Machine-learning estimates, not calculations

estimated HSE06 gives Si in interstitial configuration in charge state 0 in wurtzite ZnO a migration barrier of 0.98 eV.
estimated HSE06 predicts that substitutional Al on the Ti site as a nearest neighbour of substitutional Cl on the O site in rutile TiO2 (P42/mnm) (remark: shallow levels aren't counted) has a +2/0 level, VBM-referenced of 0.53 eV.